Estimates, from a fitted model

For each compound: ML-estimated band gap [eV]; ML-estimated melting point [K]
Mg0.4Cr2.6O4, 2.99, 2355
Tb4IrSe4O4, 1.02, 1860
trigonal LaNdO3 (P-3m1), 5.03, 2482
NaSbP2S5.4Se0.6, 2.36, 754
Na3V4.9P0.1H24O26, 3.54, 538
BaCa2Si2O7, 6.58, 1901
Yb2ZrO5, 4.33, 2622
PbBi0.27Sb1.73Te4, 0.23, 846